Surrogate-model predictions

| compound | method | remark | work of separation W_sep [J/m2] |
|---|---|---|---|
| RhSi(100)/Bi₄Ge₃O₁₂(100) stack | surrogate r2SCAN+rVV10 | this method failed a lab check: work of separation | 1.42 |
| Nb(100)/Bi(0001) stack | surrogate r2SCAN+rVV10 | - | 2.2 |
| TaSb₂(101̄)/PdCu₃(100) stack | surrogate r2SCAN+rVV10 | - | 2.02 |
| Cmcm BaPd(111) on Cmcm ScGe(001) | surrogate r2SCAN+rVV10 | - | 1.63 |
| Na(100)/hexagonal Co(0001) stack | surrogate r2SCAN+rVV10 | - | 1.34 |
| Nb₅N₆(0001)/Ag₃Sn(100) stack | surrogate r2SCAN+rVV10 | - | 1.96 |
| P6/mmm LaGa2(0001) on I4/mmm Ba4As2O(001) | surrogate r2SCAN+rVV10 | this method failed a lab check: work of separation | 1.06 |
| TaMoN(001)/bcc W(111) stack | surrogate r2SCAN+rVV10 | - | 2.72 |
| P4/mmm NbIr(101) on I41/amd BaCu2O2(001) | surrogate r2SCAN+rVV10 | this method failed a lab check: work of separation | 2.32 |
| Cmcm TaB(010) on Cmc21 BaMgF4(010) | surrogate r2SCAN+rVV10 | this method failed a lab check: work of separation | 0.7 |
| LaMg₂(111)/MgO₂H₂(0001) stack | surrogate r2SCAN+rVV10 | this method failed a lab check: work of separation | 0.64 |
| RbDyO₂(101̄4)/K₃AuO(110) stack | surrogate r2SCAN+rVV10 | - | 0.43 |
| RuAl₂(001)/Bi₂GeO₅(100) stack | surrogate r2SCAN+rVV10 | - | 2.27 |
| CuAu₃(100)/cubic ZnS(100) stack | surrogate r2SCAN+rVV10 | this method failed a lab check: work of separation | 1.27 |
| Ag(001) on Ca-ended CaSnO3(010) (orthorhombic perovskite structure) | surrogate r2SCAN+rVV10 | this method failed a lab check: a work of adhesion's change between two substrates | 0.75 |
| Fm-3m BaO(100) on Pbca PdS2(001) | surrogate r2SCAN+rVV10 | - | 0.54 |
| ZnO(101̄0)/TmN(100) stack | surrogate r2SCAN+rVV10 | - | 1.58 |
| Gd₂BiO₂(101)/La₃TaO₇(110) stack | surrogate r2SCAN+rVV10 | this method failed a lab check: work of separation | 1.51 |
| P42/mnm TaO2(101) on P63/mmc AuSn(0001) | surrogate r2SCAN+rVV10 | - | 1.74 |
| P-3m1 Sb2Te(0001) on Fm-3m ScN(100) | surrogate r2SCAN+rVV10 | this method failed a lab check: work of separation | 0.47 |
| TaMoN(001)/Ti₅Si₄(101) stack | surrogate r2SCAN+rVV10 | - | 2.36 |
| FeB(110)/PbS(100) stack | surrogate r2SCAN+rVV10 | this method failed a lab check: work of separation | 1.22 |
| TaB(010)/LaBi(100) stack | surrogate r2SCAN+rVV10 | - | 2.39 |
| Cr(110)/NaF(110) stack | surrogate r2SCAN+rVV10 | this method failed a lab check: a work of adhesion's change between two substrates | 0.83 |
| Pb(100)/ZrW₂(100) stack | surrogate r2SCAN+rVV10 | - | 2.77 |
| K(110)/MoC(112̄0) stack | surrogate r2SCAN+rVV10 | - | 1.11 |
| Cm AlGa3N4(010) [wurtzite (11-20)] on Pnma NaMgF3(010) | surrogate r2SCAN+rVV10 | - | 1.6 |
| Pd₃B(001)/GaP(100) stack | surrogate r2SCAN+rVV10 | this method failed a lab check: work of separation | 2.19 |
| HfGe₂(010)/Zr₅Te₄(110) stack | surrogate r2SCAN+rVV10 | - | 1.64 |
| TaB₂(101̄2)/BaAu₂P₄(001) stack | surrogate r2SCAN+rVV10 | this method failed a lab check: work of separation | 3.07 |
| NbRuSb(110)/TlBr(110) stack | surrogate r2SCAN+rVV10 | - | 1.06 |
| P4/nmm LaOF(001) on Fd-3m Ge(100) | surrogate r2SCAN+rVV10 | - | 0.89 |